Estimated by a model fitted to DFT

In2O3 (space group Ia-3), Ti interstitial, q = +3, bixbyite / ML-r2SCAN / migration enthalpy 1.45 eV
GaAs (space group F-43m), S(i) [+1], zinc-blende / ML-r2SCAN / hopping barrier for long-range diffusion 1 eV